Surrogate-model predictions

GaSb, interstitial I atom in charge state +1, zinc-blende by ML-estimated HSE06 → migration barrier 1.11 eV